Predictions of a model fitted to DFT for materials that may not exist

Q: What does ML-DFT (r2SCAN) give for the (1 0 1) face of Zr4HfMgC6 in No. 12?
A: The E_surf is 1.65 J/m2.

Q: What does ML-hybrid DFT (HSE06) give for Ba3Ta2S8 in P2/m?
A: The predicted band gap E_g is 1.32 eV.

Q: What does ML-r2SCAN with hybrid band edges give for an amorphous Hf0.6Nb0.4O2.2/InAlAs2 stack (remark: a learned potential made the glass; this method failed a lab check)?
A: The conduction band offset E_c(Hf0.6Nb0.4O2.2) − E_c(InAlAs2) is 0.88 eV.

Task: estimate the ML-DFT (r2SCAN) result for Al3La/amorphous SiO2 (remark: a learned potential made the glass).
Answer: unrelaxed interfacial separation energy per unit area 1.49 J/m2

Task: estimate the ML-DFT (r2SCAN) result for CuGaCaO4 in I-4.
Answer: shear modulus 36.5 GPa

Q: What does ML-DFT (r2SCAN) give for Rh6AlMn2 in No. 69?
A: The K_0 is 205 GPa.

Task: estimate the ML-r2SCAN+rVV10 result for Nb2Sc2Rb2GeSe10 in No. 2.
Answer: enthalpy of formation -1.28 eV per atom

Task: estimate the ML-DFT (r2SCAN) result for Fe2BaO3 in No. 63 (remark: without LO-TO splitting).
Answer: highest Γ-point phonon frequency 650 1/cm

Q: What does ML-hybrid DFT (HSE06) give for the (100) surface of CaSnN2 in Pna21 (from the bulk band edges)?
A: The E_vac − E_VBM is 4.65 eV.

Q: What does ML-r2SCAN+rVV10 give for UMgSr3S6 in No. 147?
A: The m_e* is 11.4 mₑ.

Q: What does an ML model of the study of adsorption in HSE06 (starting from r2SCAN's structures) give for the (110) surface of La2Pt4Al3 in Cmce?
A: The ΔE_ads(CH3) at the HSE06 level is 0.31 eV.

Task: estimate the ML-r2SCAN with HSE06 band edges result for RhSi on O-terminated diamond (110) (remark: this method failed a lab check).
Answer: n-type barrier height 3.39 eV

Task: estimate the ML-r2SCAN+rVV10 result for amorphous 38.9Ta2O5–31.9GeO2–13.9HfO2–15.3TiO2 (mol%) (remark: a learned potential made the glass).
Answer: per-atom formation energy -2.83 eV per atom

Q: What does ML-hybrid DFT (HSE06) give for Sn on In's site in Ba4In2Te2Se5 in P4/mbm (remark: further charges may be stable)?
A: The (+/0) donor level above the valence band is 1.53 eV.

Q: What does ML-r2SCAN+rVV10 give for a film of Pt (100) (Fm-3m) on Co2B (101) (I4/mcm) (remark: this method failed a lab check)?
A: The work of separation (WoS) is 4.78 J/m2.

Q: What does ML-r2SCAN+rVV10 with HSE06 band edges give for single-layer WSSe (S side down) on a Cu3Au (111) electrode (remark: this method failed a lab check)?
A: The n-type barrier height is 0.47 eV.

Q: What does ML-hybrid DFT (HSE06) give for RbCa2I5 in P21/c?
A: The predicted band gap E_g is 4.78 eV.

Task: estimate the ML-hybrid DFT (HSE06) result for BaIn7GaSn3 in C222.
Answer: predicted band gap E_g 0.00 eV

Task: estimate the ML-DFT (r2SCAN) result for MgLi6S4 in No. 15.
Answer: shear modulus 25.8 GPa

Task: estimate the ML-r2SCAN+rVV10 with HSE06 band edges result for Im-3m Mo(100) on I4/mcm TlSe(110) (remark: this method failed a lab check).
Answer: n-type barrier height 0.07 eV

Q: What does ML-hybrid DFT (HSE06) give for Na4CrO4 in P-1?
A: The ε_∞ is 2.80.

Task: estimate the ML-r2SCAN+rVV10 result for Sn2Zr in No. 70.
Answer: predicted band gap E_g 0.00 eV

Task: estimate the ML-r2SCAN+rVV10 result for amorphous 55.7TiO2–30.7HfO2–13.6Sc2O3 (mol%) (remark: a learned potential made the glass).
Answer: mass density ρ_m 5.56 g/cc

Task: estimate the ML-DFT (r2SCAN) result for Y2Au on ZnTe(110).
Answer: specific interfacial energy -0.96 J/m2